Surrogate-model predictions

Compound, Theory, Remark, Result
half-Heusler ZrCoBi(110)/cubic AlSb(110), estimated r²SCAN+rVV10, -, work of separation (WoS) 2.1 J m-2
hexagonal TaSi2(10-11)/cubic PtSn2(111), estimated r²SCAN+rVV10, -, work of separation (WoS) 1.82 J m-2
L21 Co2FeAl(110)/α-Pt2Si(112), estimated r²SCAN+rVV10, -, work of separation (WoS) 4.34 J m-2
WC-type MoP(10-10)/cubic Yb(111), estimated r²SCAN+rVV10, -, work of separation (WoS) 3.14 J m-2
CsCl-type TmTl(100)/β-K2SO4(001), estimated r²SCAN+rVV10, this method failed a lab check: work of separation, work of separation (WoS) 0.71 J m-2
tetragonal ZrSiS(001)/cubic ScF3(100), estimated r²SCAN+rVV10, this method failed a lab check: work of separation, work of separation (WoS) 0.61 J m-2
Fm-3m Ag(100) on Cmcm NbB(001), estimated r²SCAN+rVV10, -, work of separation (WoS) 2.47 J m-2
hexagonal Zn(10-10)/tetragonal ZrO2(100), estimated r²SCAN+rVV10, this method failed a lab check: work of separation, work of separation (WoS) 0.85 J m-2
I4/mmm Pt2Si(112) on P-62m Pd2Si(10-10), estimated r²SCAN+rVV10, -, work of separation (WoS) 2.99 J m-2
hexagonal NbB2(10-11)/bcc Na(100), estimated r²SCAN+rVV10, -, work of separation (WoS) 1.17 J m-2
cubic Fe(111)/CaFe2O4-type SrY2O4(100), estimated r²SCAN+rVV10, this method failed a lab check: work of separation, work of separation (WoS) 0.93 J m-2
Ca(111) on Nb2O5(110) (B-type pentoxide structure), estimated r²SCAN+rVV10, this method failed a lab check: a work of adhesion's change between two substrates, interfacial cleavage energy 2.97 J m-2
Fdd2 TiP2S6(100) on Fm-3m MgSe(100), estimated r²SCAN+rVV10, -, work of separation (WoS) 0.19 J m-2
hexagonal Zr5Si3(10-10)/orthorhombic Sb2Se3(100), estimated r²SCAN+rVV10, this method failed a lab check: work of separation, work of separation (WoS) 2.7 J m-2
α-Ti3AlC2(0001)/wurtzite CuI(10-10), estimated r²SCAN+rVV10, this method failed a lab check: work of separation, work of separation (WoS) 2.09 J m-2
Ga(010) on GaPO4(01−12) (berlinite structure), estimated r²SCAN+rVV10, this method failed a lab check: a work of adhesion's change between two substrates, interfacial cleavage energy 1.08 J m-2
orthorhombic Cu2SnTe3(010)/AlB2-type YSi2(10-10), estimated r²SCAN+rVV10, -, work of separation (WoS) 0.8 J m-2
WSi-terminated W5Si3(110) (W5Si3 type)/Ta(110) interface, estimated r²SCAN+rVV10, "this method has passed no lab check, and failed one on pairs that react", interfacial cleavage energy 5.1 J m-2
orthorhombic YGe(001)/cubic Nb3Pt(110), estimated r²SCAN+rVV10, -, work of separation (WoS) 2.99 J m-2
rhombohedral Bi4Se3(0001)/tetragonal BaMoO4(101), estimated r²SCAN+rVV10, this method failed a lab check: work of separation, work of separation (WoS) 0.28 J m-2
cubic MgAg(111)/tetragonal YSi2(001), estimated r²SCAN+rVV10, -, work of separation (WoS) 1.96 J m-2
Pnma BaCeO3(001) on Fm-3m MgO(100), estimated r²SCAN+rVV10, -, work of separation (WoS) 0.81 J m-2
hexagonal TaSi2(0001)/orthorhombic YGe(010), estimated r²SCAN+rVV10, -, work of separation (WoS) 2.87 J m-2
orthorhombic CrB(021)/orthorhombic Ag3Sn(001), estimated r²SCAN+rVV10, -, work of separation (WoS) 3.3 J m-2